Approximate values from a learned model.

We ran ML-r2SCAN on TiCa2O4 (space group P4_322) and found that its average lattice thermal conductivity κ_L at 300 K without isotope scattering (Boltzmann transport equation, r2SCAN) is 5.2 W/m-K. When SrS (100) (Fm-3m) deposited on BeSe (100) (F-43m), fit 2 is calculated with ML-r2SCAN+rVV10 with HSE06 band edges, the E_v(film) - E_v(substrate) is -1.11 eV. We ran ML-r2SCAN+rVV10 on Na2ZrSiSn3As5 (space group R3m) and found that its ΔH_f is -0.40 eV atom⁻¹. When AlLiNaCsO3 (space group R-3m) is calculated with ML-r2SCAN, the ε(0) is 9.1. When IrK2O3 (space group P-1) is calculated with ML-HSE06, the predicted band gap E_g is 2.10 eV. When the PdCoO2 (01-12) (R-3m)/Ca3PN (100) (Pm-3m) contact, fit 2 is calculated with ML-r2SCAN+rVV10 with HSE06 band edges (remark: this method failed a lab check), the n-type Schottky barrier is 1.64 eV. When P-3m1 PtSe2(0001) on Fm-3m MgO(100) is calculated with ML-r2SCAN+rVV10 with HSE06 band edges (remark: this method failed a lab check), the n-type Schottky barrier is 4.92 eV. We ran ML-r2SCAN+rVV10 on the MoC (10-11) (P-6m2)/BaSe3 (101) (P-42_1m) interface (remark: this method failed a lab check) and found that its ideal work of separation (W_sep) is 2.41 J/m^2. When an amorphous SiO2–HfO2 dielectric stack incorporating a layer of In–Po–O with cation fractions of 75% In and 25% Po is calculated with ML-r2SCAN (remark: a learned potential made the glass; this method failed a lab check; the HfO2 is largely crystalline), the threshold voltage shift is -0.438 V. We ran ML-r2SCAN+rVV10 on the MoN (10-10) (P6_3mc)/TiAl (101) (P4/mmm) interface (remark: this method failed a lab check) and found that its ideal work of separation (W_sep) is 4.14 J/m^2. We ran ML-r2SCAN on BeMgSi (space group P4/nmm) and found that its ħω_p is 2.65 eV. We ran ML-r2SCAN on the ErH2/Si (111) interface, with Li segregated at the interface and found that its interface energy is 0.34 J/m^2. We ran ML-RPBE on a (110)-oriented ZnV2Ti3 surface (space group P4/mmm) and found that its DFT-RPBE adsorption energy E_ads of S is -3.30 eV. When a (110)-oriented Cr4Mo3 surface (space group I4/mmm) is calculated with ML-r2SCAN, the surface energy per unit area is 2.69 J/m^2. When PuLi2Ge2 (space group I4/mmm) is calculated with ML-r2SCAN, the predicted band gap E_g is 0.00 eV. When non-crystalline silicon phosphorus oxynitride (P/(Si+P) = 0.07, N/(N+O) = 0.35) is calculated with ML-r2SCAN (remark: a learned potential made the glass), the static dielectric constant is 5.34.